Estimates, from a fitted model

# ML-estimated c lattice parameter [Å]; ML-estimated enthalpy of formation [eV per atom]; ML-estimated point of fusion [K]
Ba0.71Sr0.29MoO4 (No. 88): 13.00, -2.7, 1687
NaAsCo (No. 129): 7.37, -0.39, 1126
ZrBr3.0362F0.1938 (P63/mcm): 8.34, -1.7, 800
YbAsS (No. 129): 7.54, -1.6, 1646
Rb2ZnBr2.8Cl1.2 (No. 123): 14.43, -1.8, 725
Sr4Ba3Ni3V7AgO28 (No. 186): 11.47, -2.6, 1537
Zr2P3Ir4 (P-62m): 3.906, -1.0, 2104
SmAlSb (P-62m): 7.28, -0.8, 1594
Ho3Mn3SiSn2 (No. 189): 4.738, -0.58, 1588
Y3CoCrO7 (P63): 7.54, -3.2, 2193
MoNi4SiB2 (No. 140): 7.47, -0.37, 1610
Mg2ZnAs2 (No. 164): 7.06, -0.61, 1452
NaBa0.43Ca0.57Sb (No. 186): 6.54, -0.9, 1257
BaPr2NiS5 (No. 140): 12.93, -2.0, 1780
DyGa2Fe4 (P42/mnm): 4.407, -0.30, 1389
ErI3O9 (No. 173): 6.76, -1.0, 878
Tb0.9Dy0.1Co2Si2 (No. 139): 10.52, -0.74, 1990
LaO0.4F0.6BiS2 (No. 129): 14.60, -2.0, 1448
CsGdO2 (P63/mmc): 14.26, -2.9, 1924
Yb6WO12 (No. 148): 8.41, -3.5, 2415
CaC2S2(NaF)6 (No. 148): 11.22, -2.2, 975
Dy2TeSe2 (No. 139): 15.73, -1.9, 1875
YAuAl6 (No. 123): 11.84, -0.43, 1422
H6Ge2S (P43212): 7.57, 0.01, 274
Cr4PdSiB2 (I4/mcm): 10.69, -0.37, 1812
Ti3PO2 (No. 194): 11.03, -2.3, 2243
ErBeAs2Pd (No. 164): 7.45, -0.9, 1537
Sn2SbAlTe5 (No. 164): 17.05, -0.34, 835
Na2CuNi(PO4)2 (No. 164): 8.19, -2.1, 1248
Y6Ba8OF32 (No. 148): 11.74, -4.3, 1405
PrIrGe (P-62m): 5.14, -0.9, 1867
Sr11Mo4O24 (No. 80): 13.08, -2.8, 2166